These calculated values have been blurred a little, so none is exact

Formula, Space group, System, Theory, Remark, Result
α-quartz SiO2, -, F_O substitutional defect in the first coordination shell of the F-on-O substitution, approximate HSE06, -, fixed-charge binding energy (q = +2) -0.59 eV
wurtzite GaN, -, 1NN complex of a single Ge atom replacing Ga with one Al atom in place of a host Ga atom, approximate HSE06, -, binding energy (positive if they attract) (Fermi level at mid-gap) -0.21 eV
HfZrO4, Pc, "W at a site normally held by Hf immediately neighbouring the Y-on-Zr substitution, an ordered alloy", approximate HSE06, some electrons of W_Hf–Y_Zr(-4) may be the host's own, ε(-3/-4) − E_V 5.37 eV
rhombohedral LaAlO3, -, H_int^+1, approximate r2SCAN, -, hopping barrier for long-range diffusion (in all three dimensions) 0.35 eV
Cu2O, Pn-3m, substitutional Cl on the O site and a single Zn atom replacing Cu side by side, approximate HSE06, the host may rearrange around Cl_O(-1), stabilization energy of the pair in Cl_O(-1) + Zn_Cu(+1) → Cl_O–Zn_Cu(0) 1.35 eV
β-Si3N4, -, P substituting for Si beside O on the N site, approximate HSE06, the host may rearrange around O_N(-1), fixed-charge binding energy for O_N(-1) + P_Si(+1) → O_N–P_Si(0) 2.87 eV
zinc-blende GaAs, F-43m, Si occupying one Ga site in the first coordination shell of a single As atom replacing Ga, approximate HSE06, -, charge-conserving binding energy for As_Ga(0) + Si_Ga(+1) → As_Ga–Si_Ga(+1) -0.24 eV
wurtzite ZnO, -, extra Zn atom between lattice sites and the Cu-on-Zn substitution side by side, approximate HSE06, Cu_Zn–Zn_i(+2) has rearranged away from the named sites, "complex binding energy, Cu_Zn(0) + Zn_i(+2) → Cu_Zn–Zn_i(+2) 0.54 eV"